{"formula": "Zn3Pd5", "sg": "P4/mmm", "xc": "ML-DFT-r2SCAN", "shear modulus [GPa]": 53}
{"formula": "HfPd2Sn", "sg": "Fm-3m", "xc": "ML-DFT-r2SCAN", "shear modulus [GPa]": 30.5}
{"formula": "NdB3S2O4", "sg": "C2/c", "xc": "ML-DFT-r2SCAN", "shear modulus [GPa]": 38.3}
{"formula": "Sc9In3Sn2", "sg": "P-3m1", "xc": "ML-DFT-r2SCAN", "shear modulus [GPa]": 44.7}